Estimates for ideal, clean interfaces

P4/mmm NbRu(101) on P63/mmc Cr2AlC(10-10) / ML-predicted r2SCAN+rVV10 / work of separation: 3.4 J/m²
Cmcm SnSe(010) on Fm-3m HfO2(111) / ML-predicted r2SCAN+rVV10 / work of separation: 0.4 J/m²
TiRu(110) on a Cu₃Sn(001) substrate / ML-predicted r2SCAN+rVV10 / work of separation: 3.2 J/m²
Pb(111) on a LaSn₃(111) substrate / ML-predicted r2SCAN+rVV10 / work of separation: 1.1 J/m²
PtSn₂(111) on a KZnF₃(110) substrate / ML-predicted r2SCAN+rVV10 (remark: this method failed a lab check: work of separation) / work of separation: 0.4 J/m²
BaMg₂Bi₂(101̄1) on an orthorhombic CaSnO₃(001) substrate / ML-predicted r2SCAN+rVV10 / work of separation: 1.1 J/m²
Fe₂B(001) on a trigonal GeO₂(011̄1) substrate / ML-predicted r2SCAN+rVV10 (remark: this method failed a lab check: work of separation) / work of separation: 2.3 J/m²
In₆WO₁₂(0001) on a HfSe₂(0001) substrate / ML-predicted r2SCAN+rVV10 / work of separation: 0.3 J/m²
MnIr(112) on a Zr₂Ni(101) substrate / ML-predicted r2SCAN+rVV10 / work of separation: 4.4 J/m²
SrGd₂O₄(001) on a BAs(110) substrate / ML-predicted r2SCAN+rVV10 / work of separation: 1.2 J/m²
Ni₃S₂(101̄1) on a BaMoO₄(001) substrate / ML-predicted r2SCAN+rVV10 (remark: this method failed a lab check: work of separation) / work of separation: 0.8 J/m²
Pm-3m YZn(111) on P4/mbm Hf3Si2(100) / ML-predicted r2SCAN+rVV10 / work of separation: 3 J/m²